## Li2PbSiSe4 (Cm)
ML-DFT (r2SCAN) results
width of the largest phonon bandgap: 104 1/cm

## tetragonal CaPuHf3AgSb4 (P42mc)
ML-DFT (r2SCAN) results
spectral width of the hyperbolic regime: 0.000 eV